Estimates, from a fitted model

Columns: ML-estimated energy gap [eV]; ML-estimated Young's modulus [GPa]; ML-estimated bulk modulus B [GPa]
Zn2.05Cd0.95P2 (space group P4_2/nmc) | 1.07 80 70
Rb2V2Fe2O7 | 1.11 59 45
Fe1.7478Co0.1942P0.035O3 | 2.10 190 200
ErVSeS3 | 1.10 57 54
Ho4GeSe4O4 | 1.61 110 90
Cd0.97Mg0.03S | 2.52 47 61
Ba2CeSbO6 (space group Fm-3m) | 2.31 150 130
EuGa1.6In0.4Se4 | 2.12 51 38
KZrAgS3 | 1.88 54 40
Pr2LaBrO4 | 4.44 100 79
YFeS3 | 0.84 90 72
CuIn0.6Ga0.4S2 | 1.81 79 76
Zn0.5In2.07Ga0.18Ag0.25Te4 | 0.91 39 30
Cs3SnBi2Br11 | 2.24 16 13
DyZnCuTe3 | 0.93 53 40
Tl3Ta0.96Nb0.04S4 | 2.23 19 22
VCrSe2.82O0.18 | 0.55 90 65
KBa2AlS4 | 4.00 46 37
Cs2BaPbSe4 | 1.75 24 19
La2Te5O13 | 3.86 70 54
DyCl2.98F0.02 | 6.13 36 31
SrTb1.92Ho0.08S4 | 2.78 90 69
RbAgTe | 1.40 35 24
CsNb3Se2O12 | 3.48 80 56
Ag0.4Li1.6In2GeS6 (space group Cc) | 2.87 45 36
Rb2BaV2Se11 | 1.27 25 18
TeS | 1.38 33 17
BiSeBr0.9Cl0.1 | 1.50 30 26
BaTi0.8Sn0.2B2O6 | 3.38 110 90
Al0.64Zn0.0026In0.1274Ga0.23N | 4.17 270 190
SrPt3O4 | 0.30 170 210
Zn0.96Cu0.04O | 3.18 120 140